Estimated by a model fitted to DFT

Pm-3m RuAl(110) on Pm-3m HoRh(111) by ML-predicted r2SCAN+rVV10 -> work of separation 3.5 J/m²
L-Mg2NF(101) with a hexagonal PtSn(10-10) overlayer by ML-predicted r2SCAN+rVV10 (remark: this method failed a lab check: work of separation) -> work of separation 1.22 J/m²
cubic CeO2(111) with a tetragonal CuAl2(211) overlayer by ML-predicted r2SCAN+rVV10 (remark: this method failed a lab check: work of separation) -> work of separation 1.74 J/m²
tetragonal LuVO4(110) with an orthorhombic Ag3Sn(001) overlayer by ML-predicted r2SCAN+rVV10 (remark: this method failed a lab check: work of separation) -> work of separation 0.49 J/m²
hexagonal CuAlO2(10-10) with a tetragonal Bi2O2Se(103) overlayer by ML-predicted r2SCAN+rVV10 -> work of separation 0.9 J/m²
interface between Ir(001) and Si-terminated V3Si(111) by ML-predicted r2SCAN+rVV10 (remark: this method has passed no lab check, and failed one on pairs that react) -> work of separation 5.8 J/m²
cubic Li2Te(111) with an α-V3S(110) overlayer by ML-predicted r2SCAN+rVV10 (remark: this method failed a lab check: work of separation) -> work of separation 0.8 J/m²
P63/mmc Cd(0001) on Fm-3m Co(110) by ML-predicted r2SCAN+rVV10 -> work of separation 2.38 J/m²
chalcopyrite CaGeN2(001) with a B2 HoMg(100) overlayer by ML-predicted r2SCAN+rVV10 (remark: this method failed a lab check: work of separation) -> work of separation 3.07 J/m²
cubic CaSe(100) with an orthorhombic RuP2(101) overlayer by ML-predicted r2SCAN+rVV10 -> work of separation 0.89 J/m²
Cmcm NbB(010) on P21/c LaVO4(010) by ML-predicted r2SCAN+rVV10 (remark: this method failed a lab check: work of separation) -> work of separation 2.2 J/m²
rutile IrO2(110) with a monoclinic Co2Al9(001) overlayer by ML-predicted r2SCAN+rVV10 -> work of separation 4 J/m²
interface between Ce(001) and Ta-terminated ε-TaN-type TaN(0001) by ML-predicted r2SCAN+rVV10 (remark: this method has passed no lab check, and failed one on pairs that react) -> work of separation 4.1 J/m²
orthorhombic LiC(011) with a bcc Na(100) overlayer by ML-predicted r2SCAN+rVV10 (remark: this method failed a lab check: work of separation) -> work of separation 0.44 J/m²
Pnma PdGe(111) on Fm-3m NbC(100) by ML-predicted r2SCAN+rVV10 -> work of separation 1.69 J/m²
interface between Ir(001) and SrMoO4(001) by ML-predicted r2SCAN+rVV10 (remark: this method failed a lab check: a work of adhesion's change between two substrates) -> work of separation 0.94 J/m²